Machine-learning estimates, not calculations

Compound; Symmetry; Case; Theory; Remark; Result
4H-SiC; P6_3mc; Ti replacing Si neighboring vanadium replacing C; ML-HSE06; -; complex binding energy (Ti_Si[0] + vanadium_C[+1] → (Ti_Si-vanadium_C)[+1], energy cost of separating the pair) 0.68 eV
alpha-Al2O3; R-3c; Ga replacing Al neighboring Sc replacing Al; ML-predicted HSE06; -; complex binding energy (neutral pair from neutral constituents, energy cost of separating the pair) 0.04 eV
wurtzite GaN; P6_3mc; In replacing Ga neighboring Ta replacing Ga; ML-HSE06; -; complex binding energy (neutral pair from neutral constituents, energy cost of separating the pair) 0.1 eV
polar orthorhombic HfO2; -; Se interstitial migration, doubly negative; ML-predicted HSE06; -; migration barrier 1.15 eV
diamond-cubic Si; -; Si-vacancy-assisted migration of Si-site As, singly positive; estimated r2SCAN; -; migration barrier 1.13 eV
TiO2; I41/amd; I migration by the interstitial mechanism, anatase, charge +3; ML-estimated r2SCAN; -; migration barrier 1.43 eV
monoclinic ZrO2; P2_1/c; Ti replacing Zr neighboring Na in an interstitial position; surrogate HSE06; -; complex binding energy (Ti_Zr[-1] + Na_i[+1] → (Ti_Zr-Na_i)[0], energy cost of separating the pair) 0.68 eV
HfZrO4; Pc; Ag on Hf's site next to Zn on Hf's site, an ordered alloy; ML-predicted HSE06; shallow levels aren't counted; (0/-1) CTL above the VBM 0.82 eV
β-Ga2O3; C2/m; C replacing O neighboring Fe replacing Ga; ML-estimated HSE06; -; complex binding energy (C_O[-1] + Fe_Ga[0] → (C_O-Fe_Ga)[-1], energy cost of separating the pair) 0.12 eV
zinc-blende BAs; -; B-vacancy-assisted migration of B-site Sb, singly negative; estimated r2SCAN; -; migration barrier 3.96 eV
zinc-blende GaP; -; Cd interstitial migration, net charge 0; ML-predicted r2SCAN; -; migration barrier 0.88 eV
diamond-cubic Ge; Fd-3m; substitutional As neighboring substitutional Mn; estimated HSE06; -; complex binding energy (As_Ge[+1] + Mn_Ge[0] → (As_Ge-Mn_Ge)[+1], energy cost of separating the pair) 0.39 eV
zircon-type HfSiO4; -; Se replacing O neighboring Fe in an interstitial position; estimated HSE06; shallow levels aren't counted; (+3/+2) CTL above the VBM 1.52 eV
cubic BN; -; Y replacing B neighboring F in an interstitial position; ML-predicted HSE06; -; complex binding energy (Y_B[0] + F_i[+1] → (Y_B-F_i)[+1], energy cost of separating the pair) 1.63 eV
α-quartz GeO2; -; Pt interstitial migration, singly positive; estimated r2SCAN; -; migration barrier 0.74 eV
zinc-blende ZnTe; -; Zn-vacancy-assisted migration of Zn-site La, singly negative; ML-predicted r2SCAN; -; migration barrier 1.61 eV